{"formula": "GaSb/In0.3125Al0.25Ga0.4375As0.75Sb0.25 heterojunction, pseudomorphic on GaSb(001)", "xc": "ML-HSE06 + spin-orbit coupling", "remark": "this method failed a lab check", "band offset CBM(In0.3125Al0.25Ga0.4375As0.75Sb0.25) − CBM(GaSb) [eV]": -0.44}
{"formula": "La2Re3B7", "sg": "Pcca", "case": "(010) surface", "xc": "ML-RPBE", "hydrogen adsorption energy calculated with the RPBE functional [eV]": -0.82}
{"formula": "amorphous Ge23Se55Te22", "xc": "ML-r2SCAN+rVV10", "remark": "a learned potential made the glass", "material density [g/cc]": 4.53}
{"formula": "Ag4BMo4PO18", "sg": "P-1", "xc": "ML-G0W0 with spin-orbit coupling", "estimated band gap [eV]": 3.45}
{"formula": "Bi2O2(MoO4)", "sg": "C2/c", "case": "native O interstitial", "xc": "ML-r2SCAN with HSE06 band edges", "remark": "further charges may be stable", "(+1/0) level relative to the valence band maximum [eV]": 0.86}
{"formula": "SrCd2MgO4", "sg": "Pc", "xc": "ML-HSE", "estimated band gap [eV]": 2.66}
{"formula": "W4YTbTa2N8", "sg": "C2/m", "xc": "ML-r²SCAN", "shear modulus μ [GPa]": 162}
{"formula": "Ru2Si/GaN(000-1) Schottky contact", "xc": "ML-r²SCAN", "interfacial energy σ [J/m^2]": 1.91}
{"formula": "Os(0001) on top of HfSiO4(100) (zircon type)", "xc": "ML-r2SCAN+rVV10 with HSE06 band edges", "Schottky barrier Φn [eV]": 3.02}
{"formula": "chalcopyrite MgGeAs2", "case": "Al at the Ge position", "xc": "ML-r2SCAN with HSE06 band edges", "remark": "further charges may be stable", "(0/−1) level relative to the valence band maximum [eV]": 0.02}
{"formula": "(20-1)-oriented Ca4OS3 surface", "sg": "P2_1/m", "xc": "ML-r2SCAN+rVV10", "ionisation energy [eV]": 4.82}
{"formula": "monolayer SnSe on VN(100)", "xc": "ML-r2SCAN+rVV10", "work of separation without relaxation [J/m^2]": 0.69}
{"formula": "GaPSeS3", "sg": "P1", "xc": "ML-r²SCAN", "static k value": 8.2}
{"formula": "(100)-oriented BeGa2GeN4 surface", "sg": "Pna2_1", "xc": "ML-r²SCAN", "specific surface energy [J/m^2]": 1.99}
{"formula": "Ti2FeCoSi", "sg": "Cm", "xc": "ML-r²SCAN", "shear modulus μ [GPa]": 89}
{"formula": "K2HgI4", "sg": "I-4", "xc": "ML-r2SCAN+rVV10", "remark": "without LO-TO splitting", "highest optical phonon frequency at Γ [cm^-1]": 141}
{"formula": "NaLa2IO6", "sg": "P2_1/c", "case": "at 300 K", "xc": "ML-r²SCAN", "lattice thermal conductivity κ_pure of isotopically pure material [W/m·K]": 2.10}
{"formula": "amorphous Al53Na31Si16 oxide", "xc": "ML-r2SCAN+rVV10", "remark": "a learned potential made the glass", "Young modulus [GPa]": 80}
{"formula": "Sc2In3", "sg": "Fdd2", "case": "(100) surface", "xc": "ML-r²SCAN", "vacuum work function [eV]": 3.89}
{"formula": "amorphous Co32Se60Sn8", "xc": "ML-r2SCAN+rVV10", "remark": "a learned potential made the glass", "Young modulus [GPa]": 38.0}
{"formula": "(101)-oriented LaTi2In2 surface", "sg": "I4/mmm", "xc": "ML-r²SCAN", "vacuum work function [eV]": 3.30}
{"formula": "Sc(0001) on BeO(10−10) (wurtzite structure)", "xc": "ML-r2SCAN+rVV10 with HSE06 band edges", "Schottky barrier Φn [eV]": 4.25}
{"formula": "LaMnSiSbO8", "sg": "Pna2_1", "case": "Co at the Sb position, in the growth that favours it most", "xc": "ML-r2SCAN+rVV10 with HSE06 band edges", "remark": "further charges may be stable", "defect formation energy with EF halfway between the VBM and CBM [eV]": 1.87}
{"formula": "Td-MoTe2/1L-GeSe contact", "xc": "ML-r2SCAN+rVV10", "work of separation without relaxation [J/m^2]": 0.34}
{"formula": "BaZrWO6", "sg": "P-31c", "xc": "ML-r²SCAN", "shear modulus μ [GPa]": 36.9}
{"formula": "La2Y2SiO4", "sg": "P6_322", "case": "C at the O position", "xc": "ML-r2SCAN with HSE06 band edges", "remark": "further charges may be stable", "(0/−1) level relative to the valence band maximum [eV]": 0.04}
{"formula": "amorphous Ge37Cr34Hf29 oxynitride with 39% N", "xc": "ML-r²SCAN", "remark": "a learned potential made the glass", "total dielectric constant (electronic + ionic)": 15.9}
{"formula": "LiCuZnSnS4", "sg": "I-4", "xc": "ML-HSE", "estimated band gap [eV]": 2.10}
{"formula": "Sr3Ti2O7", "sg": "I4/mmm", "case": "Mo at the Ti position", "xc": "ML-r2SCAN with HSE06 band edges", "remark": "further charges may be stable", "(+1/0) level relative to the valence band maximum [eV]": 2.94}
{"formula": "Gd4Hf3O12", "sg": "P-1", "case": "temperature: 300", "xc": "ML-r²SCAN", "mean κ_lat at 300 K with no phonon–isotope scattering (r2SCAN phonon BTE) [W/m·K]": 5.5}
{"formula": "amorphous Al22Co26Ta20Zr32", "xc": "ML-r²SCAN", "remark": "a learned potential made the glass", "material density [g/cc]": 8.43}
{"formula": "CuHf2O5", "sg": "P2_1/c", "xc": "ML-r²SCAN", "ΔEf [eV/atom]": -2.98}